Ag8YBa3 [R3m] was studied in ML-DFT-r2SCAN, where its E_coh (SOC) equals 3.0 eV per atom.